Learned estimates of DFT results for possibly hypothetical materials (not calculations):

ML-r2SCAN run on rhombohedral Sc4RhCu2Pt [R-3m, No. 166] finished: reflectance (650 nm) = 54.6 %